These calculated values have been blurred a little, so none is exact

We ran approximate HSE06 on the nearest-neighbour configuration of the Sn-on-Hf substitution and a single H interstitial in monoclinic HfO2 and found that its fixed-charge binding energy (q = -1) is -0.07 eV.
We ran approximate HSE06 on nitrogen replacing a selenium atom next to the tungsten vacancy in bulk 2H-WSe2 and found that its binding energy (positive if they attract) (N_Se(-1) + v_W(0) → N_Se–v_W(-1)) is -0.26 eV.
We ran approximate HSE06 on a complex of an Al_Hf substitution and substitutional Ti on the Hf sublattice in HfZrO4 in Pc (an ordered alloy) (remark: Al_Hf–Ti_Hf can rearrange into a lower defect) and found that its E_B (neutral) is 0.88 eV.
We ran approximate HSE06 on Be on Ga's site next to a vacancy of N in α-GaN and found that its binding energy of the 0 complex is 1.4 eV.
We ran approximate HSE06 on a C_Si substitution paired with a Na atom at an interstitial site in α-quartz SiO2 (remark: C_Si–Na_i can rearrange into a lower defect) and found that its neutral-state association energy is 1.75 eV.
We ran approximate HSE06 on the Mg_Ga-O_As pair in zinc-blende GaAs in F-43m and found that its binding energy (positive if they attract) (between neutral defects) is 2.92 eV.
We ran approximate HSE06 on the Te_Si-O_i pair in silicon and found that its binding energy for Te_Si(+2) + O_i(0) → Te_Si–O_i(+2) is 0.59 eV.
We ran approximate HSE06 on the first-neighbour pair formed by As on the Si sublattice and O at an interstitial site in 4H-SiC and found that its binding energy for As_Si(+1) + O_i(-2) → As_Si–O_i(-1) is 0.86 eV.
When N on O's site next to a vacancy of O in rhombohedral LaAlO3 is calculated with approximate HSE06, the binding energy (positive if they attract) (between neutral defects) is 2.34 eV.
When the In_Sn-H_i pair in rutile SnO2 is calculated with approximate HSE06, the binding energy for all-neutral constituents is 2.91 eV.
When Nb on the Zr sublattice and a single Ca atom replacing Zr on neighbouring sites in baddeleyite (ZrO2) is calculated with approximate HSE06 (remark: the host may rearrange around Ca_Zr(0)), the binding energy of the neutral pair is 2.38 eV.